Estimates, from a fitted model

For each compound: ML-estimated formation enthalpy per atom [eV per atom]; ML-estimated bulk modulus [GPa]; ML-estimated heat conductivity [W m⁻¹ K⁻¹]
Ni11Sb8: -0.28 127 22.3
Ta3Se6N: -0.85 64 1.74
AgTl5Te8: -0.18 30.0 0.373
Fe2CrBa (Fm-3m, No. 225): 0.19 46.3 4.82
Zn2Mo13O29: -1.99 200 5.5
Eu2B8O15: -2.92 162 10.2
Ni3S8: -0.35 70 7.8
CaC2(ON)2: -1.28 59 4.41